Machine-learning estimates, not calculations

ML-r2SCAN+rVV10 run on film of tetragonal diiron boride (001) on hexagonal carbon(0001) finished: ideal work of separation (W_sep) = 1.01 J m-2